Surrogate-model predictions

Task: estimate the ML-predicted HSE06 result for the Ag_Hf-Ca_Hf complex in monoclinic HfO2 (P21/c).
Answer: complex binding energy for total charge -1 1.07 eV

Task: estimate the surrogate HSE06 result for a nearest-neighbor pair of calcium substituting for aluminum and barium replacing an aluminum atom in wurtzite AlN.
Answer: binding energy for Ba_Al(0) + Ca_Al(-1) → Ba_Al–Ca_Al(-1) 0.35 eV